1. Mo2 Se8 Tl1 Y1 in P$\bar{3}$m1, No. 164: ML-r²SCAN electron mass (in the ab plane) 0.93 m_e